Estimates, from a fitted model

For each compound: ML-estimated melting point [K]; ML-estimated heat conductivity [W m⁻¹ K⁻¹]; ML-estimated Debye temperature [kelvin]; ML-estimated ΔH_f [eV/atom]
Pt3P5, 1600 16 410 -0.66
TiCo2Yb, 1400 20 290 -0.30
TlPb3I5Br2, 640 0.27 100 -0.70
V0.01Ti0.99P0.83, 2200 11 570 -1.26
Sm4S7, 1900 1.8 310 -2.22
CsCaI3 (space group Cmcm), 920 0.55 120 -1.87
Rb3Li6MgMnBr13, 740 0.67 170 -1.78
Eu2Al5Cl21, 590 1.0 180 -2.03